# Output of a DFT surrogate for possibly hypothetical materials

| crystal | space group | system | method | remark | result |
|---|---|---|---|---|---|
| orthorhombic BaFe₅Si₃ | Cmcm | - | ML-HSE06 | - | estimated band gap 0.00 eV |
| tetragonal Hf₃Ti₂YB₈ | I4mm | - | ML-r2SCAN | - | shear modulus 182 GPa |
| Zn2Hf7O16 | R-3 | Nb on Hf's site | ML-HSE06 | further charges may be stable | transition level above valence band (+1/0) 3.87 eV |
| monoclinic Ta₄Ni₂C | C2/m | - | ML-r2SCAN | - | estimated band gap 0.00 eV |
| SbAsSe | Pnma | - | ML-r2SCAN+rVV10 | without LO-TO splitting | highest zone-center phonon 254 cm-1 |
| triclinic Si₃MnSb | P1̄ | - | ML-r2SCAN | - | estimated band gap 0.00 eV |
| triclinic Cs₄Np₂MnAlAsO₉ | P1 | - | ML-r2SCAN | without LO-TO splitting | highest zone-center phonon 781 cm-1 |
| rhombohedral MgTaRhNb | R3̄m | - | ML-r2SCAN | - | plasma frequency 3.23 eV |
| trigonal CrGa₂Fe₃ (21̄1̄2) | P312 | - | ML-r2SCAN | - | work function 4.43 eV |
| interface of Hg₀.₃₁₂₅Mg₀.₆₈₇₅Se₀.₈₁₂₅Te₀.₁₈₇₅ with InPSb (Sb fraction 0.3125), coherently strained to (001)-oriented AlSb | - | - | ML-HSE06 + spin-orbit coupling | this method failed a lab check | electron barrier from the first layer into the second -0.25 eV |
| tetragonal Sr₂MnAsO₆ | I4/m | - | ML-r2SCAN+U | - | electron effective mass 0.88 m_e |
| monoclinic Y₂IrIn₈ | P2/m | neutral Y vacancy defect, Y-rich regime | ML-r2SCAN | - | formation energy 2.21 eV |
| WP₂(010)/HfH₂(101) | - | - | ML-r2SCAN+rVV10 | this method failed a lab check | work of separation 2.03 J/m² |
| amorphous 37.9In₂O₃–30.2Nb₂O₅–27.6HfO₂–4.3Bi₂O₃ (mol%) | - | - | ML-r2SCAN with HSE06's shift | a learned potential made the glass; this method failed a lab check | estimated Tauc gap 3.95 eV |
| Ti2NbIr | P42/mmc | (101) surface | ML-LDA | - | surface energy 2.71 J/m2 |
| amorphous Sb₁₇Ga₈₃ | - | - | ML-r2SCAN+D3 | a learned potential made the glass | estimated gap without tail states 1.51 eV |